Within ML-RPBE, the (01-11) surface of RbTa16C8P4Te8 (P3m1) is found to have a N adsorption energy (RPBE) of -0.1 eV.
Within an ML model of the study of adsorption in HSE06 (starting from r2SCAN's structures), the (10-1) face of CaSbO2I (C2) is found to have an Ead of F using HSE06 of 0.6 eV.
The (0001) face of Ba3ZnRu2O9 (P6_3/mmc) was studied in ML-RPBE, where its H adsorption energy (RPBE) equals -0.8 eV.
Within an ML model of the study of adsorption in HSE06+D4 (starting from r2SCAN's structures), the (10-12) face of SmFeSeO6 (P-31c) is found to have a CO adsorption energy (HSE06+D4) of -0.7 eV.
Within ML-RPBE, the (101) face of Ca4ScIn7Fe4 (P4/mbm) is found to have a H adsorption energy (RPBE) of -0.5 eV.
Within an ML model of the study of adsorption in HSE06 (starting from r2SCAN's structures), the (10-10) face of Sc5Ru19P12 (P-62m) is found to have an Ead of H using HSE06 of -1.1 eV.
The (100) surface of Mn2VInCo11Pt5 (P-43m) was studied in ML-RPBE, where its RPBE Ead(OH) equals -0.4 eV.
Within ML-RPBE, the (104) face of LiCr2Mo3O12 (P-1) is found to have a N adsorption energy (RPBE) of 1.1 eV.
The (101) face of CaCo2SiAs (I4mm) was studied in ML-RPBE, where its H adsorption energy (RPBE) equals -0.4 eV.
Within ML-r²SCAN, the (310) face of Cr2Zr8ZnSb5 (I422) is found to have a r²SCAN ΔE_ads(H) of -1.3 eV.
The (101) face of CrV2O7 (I-4m2) was studied in ML-RPBE, where its O adsorption energy (RPBE) equals 2.8 eV.
The (101) face of Zr15Mo2Pt4W15 (P4/mmm) was studied in an ML model of the study of adsorption in HSE06+D4 (starting from r2SCAN's structures), where its HSE06+D4 adsorption energy of hydrogen equals -1.3 eV.
Within ML-RPBE, the (10-11) face of Pt6SN (P-31c) is found to have a H adsorption energy (RPBE) of -0.4 eV.
Within ML-RPBE, the (11-24) surface of ZnSc4N2S (P-6m2) is found to have an O adsorption energy (RPBE) of -2.8 eV.
The (0001) face of MgTi2N3 (P-3m1) was studied in an ML model of the study of adsorption in HSE06 (starting from r2SCAN's structures), where its Ead of H using HSE06 equals -0.9 eV.
Within ML-r²SCAN, the (310) face of Lu2Ca2Sn (P4/mbm) is found to have a r²SCAN ΔE_ads(O) of -3.9 eV.
Within ML-RPBE, the (001) face of CSb7 (Fmmm) is found to have a H adsorption energy (RPBE) of 0.5 eV.
Within an ML model of the study of adsorption in HSE06+D4 (starting from r2SCAN+rVV10's structures), the (111) surface of Mn3Pd20B6 (Fm-3m) is found to have a HSE06+D4 adsorption energy of hydrogen of -0.5 eV.
The (100) face of Fe2InO4 (P2/c) was studied in an ML model of the study of adsorption in HSE06+D4 (starting from r2SCAN+rVV10's structures), where its CO adsorption energy (HSE06+D4) equals -0.5 eV.
The (31-2) face of Tm5GeTe4 (C2/m) was studied in ML-RPBE, where its N adsorption energy (RPBE) equals -0.5 eV.
Within an ML model of the study of adsorption in HSE06 (starting from r2SCAN's structures), the (310) face of Ti2Cu2In (P4_2/mnm) is found to have an Ead of H using HSE06 of -1.0 eV.
Within an ML model of the study of adsorption in HSE06+D4 (starting from r2SCAN's structures), the (110) face of NbVWO5 (I4_1md) is found to have a HSE06+D4 adsorption energy of hydrogen of -0.6 eV.
Within an ML model of the study of adsorption in HSE06 (starting from r2SCAN's structures), the (011) surface of Cs2CuVS4 (Fddd) is found to have an Ead of O using HSE06 of 2.1 eV.
Within ML-RPBE, the (100) face of P2In5IrO12 (P-1) is found to have a N adsorption energy (RPBE) of 1.8 eV.
Within ML-r²SCAN, the (131) face of Sc4Se2S (Cmmm) is found to have a r²SCAN ΔE_ads(O) of -3.3 eV.
Within an ML model of the study of adsorption in HSE06 (starting from r2SCAN's structures), the (210) face of Y3Al2C (P4_132) is found to have an Ead of O using HSE06 of -3.0 eV.
The (121) surface of HfCoNi (Imma) was studied in an ML model of the study of adsorption in HSE06 (starting from r2SCAN+rVV10's structures), where its Ead of O using HSE06 equals -2.4 eV.
Within ML-RPBE, the (01-15) surface of Ba3Nb2O8 (R-3m) is found to have a RPBE Ead(OH) of 1.4 eV.
The (40-1) face of Ag4Au4In (C2/m) was studied in ML-r²SCAN, where its r²SCAN ΔE_ads(H) equals 0.1 eV.
The (110) face of Zr6Pt16Al7 (Fm-3m) was studied in ML-RPBE, where its H adsorption energy (RPBE) equals -0.8 eV.
Within an ML model of the study of adsorption in HSE06+D4 (starting from r2SCAN's structures), the (112) face of LiCu3 (I4/mmm) is found to have a HSE06+D4 adsorption energy of hydrogen of -0.6 eV.
Within ML-RPBE, the (0001) face of KLa2Te4 (R-3m) is found to have a RPBE Ead(OH) of 0.9 eV.